These calculated values have been blurred a little, so none is exact.

Density functional theory with approximate r²SCAN+rVV10 with HSE06 band edges puts the valence band discontinuity ΔE_v (positive if higher in the bottom layer) for a Mg(OH)₂/ZrSSe heterobilayer (remark: unreliable, as it has next to no gap; this method failed a lab check: barrier for holes) at -0.4 eV.
For the E_b (positive means attraction) for (Sn(Hf)–Y(Hf))¹⁻ formed from Sn(Hf)⁰ + Y(Hf)¹⁻ of the Sn(Hf)-Y(Hf) associate in monoclinic hafnium oxide, approximate DFT-r2SCAN yields -0.02 eV.
Approximate r²SCAN+rVV10 with HSE06 band edges predicts the valence band discontinuity ΔE_v (positive if higher in the film) for R-3m Bi2Te2Se(0001) on I-42d CuPN2(100) to be 0.8 eV.
Note on the Ge(Si)-P(Si) associate in quartz (silica) (P3₂21): metastable E(1+/0) - E_VBM with approximate DFT-r2SCAN is 4.4 eV.
Our approximate DFT-HSE06 estimate of the E(3+/2+) - E_VBM for the Hf(In)-V(O) associate in bixbyite indium oxide (Ia3̄) is 2.41 eV.
In the approximate DFT-HSE06 description of an interfacial C_Ge or C_Si defect in the Ge/Si(110) heterostructure (1.59 × 10¹⁴ atoms per square centimeter), the E(impurity at interface) − E(impurity in bulk Ge) is -0.2 eV.
In the approximate DFT-r2SCAN description of diffusion of Al-site Au via Al vacancies in aluminum (Al) (Fm3̄m, fcc), the E_a for diffusion is about 1.0 eV.
The approximate DFT-HSE06 data give the E_b (positive means attraction) for neutral pair from neutral constituents for the Hf(Ge)-P(Ge) associate in quartz-type germanium dioxide as 0.4 eV.
In the approximate DFT-HSE06 description of the Zr(Al)-Hᵢ associate in 2H-aluminum nitride, the E_b (positive means attraction) for neutral pair from neutral constituents is about 3.41 eV.
The short answer is that the approximate DFT-HSE06 E_b (positive means attraction) for neutral pair from neutral constituents for the Mg(Hf)-Zr(Hf) associate in hafnium oxide (HfO₂) (Pca2₁) (remark: the host may rearrange around Mg_Hf(0)) is 0.8 eV.
Applied to the InAs (100)/orthorhombic BaTiO₃ (100) heterojunction, approximate r²SCAN+rVV10 with HSE06 band edges gives the conduction band discontinuity ΔE_c (positive if higher in the film) as -0.4 eV.
For the n-type Schottky barrier of RuAl (110) on top of trigonal Pr₂O₃ (0001) (remark: this method failed a lab check: a barrier's change between two metals on one substrate; 4f levels left out), approximate r²SCAN+rVV10 with HSE06 band edges yields about 1.72 eV.
The short answer is that the approximate r²SCAN+rVV10 interface separation energy for the interface between Ir (111) and Ni₂Si (101) (Co2Si type) (remark: this method failed its lab check) is 4.78 J/m^2.
Turning to La(Ca) in α-calcium fluoride (remark: the host may rearrange around La_Ca(-1); the host may rearrange around La_Ca(-2); some electrons of La_Ca(-2) may be the host's own; a lower state of La_Ca(-2) may be missing), the approximate DFT-r2SCAN E(1−/2−) - E_VBM amounts to 8.12 eV.
With approximate DFT-r2SCAN, the per-defect segregation energy for a Σ11(113) grain boundary in Rh with B in hole 1 and H in hole 2 is about -0.36 eV.
